Rough figures, taken from calculations and perturbed at random.

For a system consisting of the (Sn(In) + Si(In)) complex in cubic InP (F-43m) (remark: at or just beyond a band edge in HSE06), the approximate DFT-HSE06 transition level below conduction band (+2/+1) is -0.02 eV.
Method: approximate DFT-r2SCAN; property: energy relative to the main interface site (as an interstitial, in the interior of GaAs); structure: interstitial H at the Al0.5Ga0.5As/GaAs(001) interface (areal density 1.56 × 10¹⁴ cm⁻²); value: 0.06 eV.
Estimated segregation energy (from the interior of In0.25Ga0.75As) for substitutional Mg on the Ga or In site at the In0.25Ga0.75As/GaAs(001) heterointerface (areal density 1.56 × 10¹⁴ cm⁻²) (approximate DFT-HSE06): about 0.0 eV.
Evaluating the hole barrier from the lower sheet into the upper for the LaOCl/In2Se3-tet vdW heterojunction (remark: this method failed a lab check: barrier for holes) with approximate r2SCAN+rVV10 with HSE06 band edges gives 2.2 eV.
For F_i at the Ge/Si(001) heterointerface (areal density 0.84 × 10¹⁴ cm⁻²), we find the approximate DFT-r2SCAN segregation energy (from the interior of Si) to be about -0.26 eV.
In this work, the metastable transition level below conduction band (+6/+5) for the (Ga(i) + C(O)) complex in β-Ga2O3 (remark: C_O–Ga_i(+6) may not be converged) at the approximate DFT-HSE06 level is 2.16 eV.
